Crystal; Symmetry; System; Method; Remark; Result
cubic Rb₃K₂CsBr₆; P23; -; ML-r²SCAN+rVV10; -; electron effective mass m* 0.4 m_e
SOBr2; P21; (100) surface; ML-r²SCAN+rVV10; -; valence band maximum below the vacuum level 7.0 eV
tetragonal Mg₇F₂In; P4/mmm; -; ML-r²SCAN+rVV10; -; incompressibility 52 GPa
orthorhombic Sc₄AsSe₃; Cmcm; -; ML-r²SCAN; -; Drude plasma energy ħΩ_p 3.9 eV
GaAs0.75Sb0.25/AlAs0.625P0.375 on GaAs(001); -; -; ML-HSE06+SOC; this method failed a lab check; valence band offset Ev(GaAs₀.₇₅Sb₀.₂₅) − Ev(AlAs₀.₆₂₅P₀.₃₇₅) 1.1 eV
Ca3H4O; R-3m; -; ML-r²SCAN+rVV10; -; direction-averaged phonon thermal conductivity of the isotopically pure crystal at 300 K from the Boltzmann transport equation with r2SCAN 9 W/m·K
orthorhombic La₂Ir₂O₅; Imma; -; ML-r²SCAN+rVV10; -; estimated band gap Eg 0.0 eV
Y2Mg3Ni2; C2/m; (101) surface; ML-r²SCAN; -; r2SCAN-calculated adsorption energy E_ads for H₂O -0.9 eV
Cu₃Au(111) on an α-cristobalite-type SiO₂(001) substrate; -; -; ML-r²SCAN+rVV10; this method failed a lab check; W_sep 1.5 J/m2
Ti2Ga3 on GaN(10-10); -; -; ML-r²SCAN with HSE06 band edges; this method failed a lab check; barrier height ΦBn 0.7 eV
tetragonal LuMn₂Si₇O₁₉; I4̄2m; tellurium-on-silicon substitution; ML-HSE; further charges may be stable; E(0/-1) - E_VBM 2.5 eV
YScO₃(100)/SiC₂N₄(100); -; -; ML-r²SCAN+rVV10; this method failed a lab check; W_sep 1.5 J/m2
trigonal NaLi₂LaP₂; P3̄m1; -; ML-r²SCAN+rVV10; -; effective hole mass 0.5 m_e
Sc(0001) on a MgO(110) substrate; -; -; ML-r²SCAN+rVV10 with HSE06 band edges; -; barrier height ΦBn 2.0 eV
Zr5Hf4Al; P4/m; -; ML-r²SCAN; without LO-TO splitting; maximum zone-center phonon frequency (no LO-TO splitting) 220 cm^-1
Sc(0001) on a CaO(001) substrate; -; -; ML-r²SCAN+rVV10 with HSE06 band edges; -; barrier height ΦBn 1.0 eV
MoSe₂(0001)/Bi₁₂SiO₂₀(110); -; -; ML-r²SCAN+rVV10; this method failed a lab check; W_sep 0.3 J/m2
ZrAl6; R-3; (2-1-13) surface; ML-r²SCAN; -; surface energy γ 1.1 J/m2
NdAl2GaAgF12; Pm; -; ML-r²SCAN; -; static dielectric constant κ 9
CoAl(110) on a ZnTiO₃(0001) substrate; -; -; ML-r²SCAN+rVV10 with HSE06 band edges; -; barrier height ΦBn 1.6 eV
ErSb(100)/Ba₂ZnN₂(110) interface, lattice match 4; -; -; ML-r²SCAN+rVV10 with HSE06 band edges; "this method failed a lab check; 4f levels left out"; barrier height ΦBn 0.0 eV
rhombohedral VGeAsTe; R3m; -; ML-PBEsol+SOC; -; intrinsic resistivity at 300 K 77 μΩ cm
LuBr₂ bilayer; -; -; ML-r²SCAN+rVV10; this method failed a lab check; work of separation W_sep 0.20 J/m2
orthorhombic TeYAgSe₃; Cmcm; antisite tellurium on the silver sublattice; ML-HSE; further charges may be stable; E(+1/0) - E_VBM 0.8 eV